Surrogate-model predictions

AlF₃(011̄2)/HoN(100) / ML-predicted r2SCAN+rVV10 / work of separation per unit area 0.65 J/m²
ScSi(010)/CaBr₂(110) / ML-predicted r2SCAN+rVV10 (remark: this method failed a lab check: work of separation) / work of separation per unit area 0.45 J/m²